Surrogate-model predictions:

ML-HSE run on MgBe2InO4 in I-4 finished: predicted band gap = 1.10 eV
ML-HSE run on MgNiTi2O6 in P-1 finished: predicted band gap = 4.24 eV
ML-DD-r²SCANH with spin-orbit coupling run on CaTh2Mg3O8 in R-3c finished: predicted band gap = 6.36 eV
ML-GW (G0W0@r²SCAN) run on Mg6BPN4O4 in P1 finished: predicted band gap = 5.28 eV